According to ML-DFT-r2SCAN, ZrTiSi (P4/nmm) has a vF,rms of 3.90 ×10⁵ m/s.
According to ML-DFT-r2SCAN, V2Ru5Cu (I4/mmm) has a vF,rms of 3.86 ×10⁵ m/s.
According to ML-DFT-r2SCAN, ZrPd4GaIr2 (C2/m) has a vF,rms of 3.68 ×10⁵ m/s.
At the ML-DFT-r2SCAN level, In5SiBi (P4/mmm) shows a vF,rms of 10.1 ×10⁵ m/s.